Estimates from a network trained on simulations for possibly hypothetical materials (not first-principles results)

Crystal; Space group; System; Functional; E_vac − E_CBM [eV]
C17H16O5; Imma; (010) surface, from the bulk band edges; ML-r2SCAN meta-GGA; 2.79
Sr3In2(AsO4)4(010); P21/c, no. 14; from the bulk band edges; ML-HSE06 hybrid DFT; 3.26
Cs3B3Se10(02-1); P-1, no. 2; from the bulk band edges; ML-HSE06 hybrid DFT; 2.41
calcium tin oxide CaSn2O5; P-1, no. 2; (010)-oriented surface, from the bulk band edges; ML-HSE06 hybrid DFT; 3.94
rubidium gadolinium selenide RbGdSe2; R-3m, no. 166; (0001)-oriented surface, from the bulk band edges; ML-HSE06 hybrid DFT; -0.54
La3AgSiSe7(10-10); P63, no. 173; from the bulk band edges; ML-r2SCAN meta-GGA; 3.52
TeO2; P42/mbc; (100) surface, from the bulk band edges; ML-r²SCAN+rVV10; 3.36
strontium aluminum antimonide Sr3AlSb3; Cmce, no. 64; (001)-oriented surface, from the bulk band edges; ML-r²SCAN+rVV10; 2.87